Estimates, from a fitted model

At 300 K, Ca3CdNb2O9 has an ML-estimated C44 of 56 GPa.